Surrogate-model predictions

Q: What does ML-r2SCAN+rVV10 give for hexagonal Co(10-10) on a hexagonal NbSe2(0001) substrate?
A: The work of separation is 1.47 J/m^2.

Task: estimate the ML-r2SCAN+rVV10 result for monoclinic TaSb2(10-1) on a tetragonal Ca4Sb2O(001) substrate (remark: this method failed a lab check: work of separation).
Answer: work of separation 0.57 J/m^2

Q: What does ML-r2SCAN+rVV10 give for P4/mmm FeNi(100) on Pnma GeS(100) (remark: this method failed a lab check: work of separation)?
A: The work of separation is 2.06 J/m^2.

Q: What does ML-r2SCAN+rVV10 give for cubic MgAg(100) on a NaCl-type ErAs(100) substrate?
A: The work of separation is 1.31 J/m^2.

Task: estimate the ML-r2SCAN+rVV10 result for L12 HfIr3(111) on a cubic AcH2(111) substrate.
Answer: work of separation 2.75 J/m^2

Q: What does ML-r2SCAN+rVV10 give for tetragonal FePt(100) on a bcc Cr(110) substrate?
A: The work of separation is 4.85 J/m^2.

Q: What does ML-r2SCAN+rVV10 give for bcc Nb(110) on a pyrite-type CuS2(100) substrate?
A: The work of separation is 4.41 J/m^2.

Q: What does ML-r2SCAN+rVV10 give for Pm-3m RuAl(100) on I4/mmm MoSi2(001)?
A: The work of separation is 5.9 J/m^2.